Estimates, from a fitted model

For each compound: ML-estimated band gap [eV]; ML-estimated incompressibility [GPa]; ML-estimated point of fusion [kelvin]; ML-estimated thermal conductivity [W/m·K]; ML-estimated tensile modulus [GPa]
Cu0.2Bi2Te1.97S0.03Se: 0.39 36.8 863 0.67 46.0
Ba2CuSbSe4: 1.51 39.8 1225 0.69 53
La(CrS2)3: 0.92 82 1651 1.5 112
Rb2Te2Pd0.92Ni0.08Se6: 1.35 19.7 740 0.64 25.1
Ga0.18In1.82Se3: 1.84 34.0 1146 1.1 40.0
Ca3Zn8AsN9: 2.04 120 1523 3.3 172
Ca2YSbO6 (Fm-3m, cubic): 4.20 147 2435 3.4 199
TbInS3: 1.73 76 1419 1.2 79
CdGa2SiS6: 3.42 45.2 1263 1.4 59
NdCaPO (P4/nmm, tetragonal): 1.86 84 2128 2.8 120
NdNiTeO: 1.01 78 1676 3.6 86
EuZn3P3: 1.12 66 1468 3.1 105
BiAl3Cd4O10: 3.25 129 1482 1.8 119
V5Ag3O14: 1.97 79 1034 1.7 78
CaAg2GeSe4: 1.42 41.1 1084 0.48 35.6
I6Pb4Se: 2.09 19.0 744 0.35 23.7
K3Al6Hg3SbSe16: 2.35 23.4 1020 0.54 32.6
Rb2NbAgTe4: 1.41 14.4 968 0.67 16.5
KGdSnS4: 2.60 28.4 1247 1.2 36.1
Cd0.6Zn2.4P2: 1.15 70 1263 2.4 85
Li2Ru0.95S0.05O3: 0.25 105 1272 4.0 130
SbPd0.05Os0.95S: 1.01 148 1638 7.5 230
Ba2V2NiO8: 2.37 74 1685 2.2 93
InAuTeO6: 2.61 153 1287 7.6 166